Calculated results with some random noise added

Task: estimate the approximate HSE06 result for a H interstitial complexed with substitutional C on the Si site in zinc-blende GeSi (chemically ordered alloy) (remark: C_Si–H_i(+1) can rearrange into a lower defect; C_Si–H_i can rearrange into a lower defect).
Answer: trap level Et − Ev (0/+1) 0.15 eV

Task: estimate the approximate r2SCAN result for Ca migration by the interstitial mechanism in Y2O3 in Ia-3 (bixbyite, charge +2).
Answer: three-dimensional migration energy 1.36 eV

Task: estimate the approximate HSE06 result for an O vacancy defect complexed with an O vacancy defect in monoclinic HfO2 in P2_1/c.
Answer: trap level Et − Ev (+3/+4) 3.09 eV

Q: What does approximate HSE06 give for W on Hf's site next to a vacancy of Zr in HfZrO4 in Pc (an ordered alloy) (remark: some electrons of W_Hf–v_Zr(-7) may be the host's own; W_Hf–v_Zr(-7) may not be converged; some electrons of W_Hf(-3) may be the host's own; v_Zr can rearrange into a lower defect; a level of W_Hf–v_Zr may be missing)?
A: The association energy for W_Hf⁻³ + Vac_Zr⁻⁴ → (W_Hf-Vac_Zr)⁻⁷ (energy cost of separating the pair) is -1.17 eV.

Q: What does approximate HSE06 give for substitutional B on the Si site complexed with substitutional B on the C site in 4H-CSi?
A: The association energy for EF at midgap (energy cost of separating the pair) is -0.5 eV.

Task: estimate the approximate HSE06 result for La hopping between interstitial positions in rhombohedral LiO3Ta (q = +3).
Answer: ΔEm for migration in the (0 0 1) plane 4.97 eV

Q: What does approximate HSE06 give for substitutional La on the Zr site complexed with substitutional Cl on the O site in m-O2Zr?
A: The association energy for EF at midgap (energy cost of separating the pair) is 0.5 eV.

Q: What does approximate HSE06 give for substitutional Zr on the Al site complexed with substitutional C on the Al site in corundum (Al2O3) (remark: C_Al–Zr_Al(0) has rearranged away from the named sites)?
A: The trap level Et − Ev (0/+2) is 4.51 eV.